Crystal & Space group & Method & Effective mass of holes in the a–b plane [m₀] \\
\hline
Ag$_2$BeTiSe$_4$ & I$\bar{4}$ & ML-r²SCAN+rVV10 & 1.19 \\
La$_2$O$_2$(SeO$_4$) & I$\bar{4}$2m & ML-r²SCAN & 3.12 \\